Approximate values from a learned model for known or invented materials.

ZnCa$_{4}$Te$_{5}$ (space group R3m, #160) by ML-r2SCAN+rVV10 => c-axis electron effective mass 0.45 m_e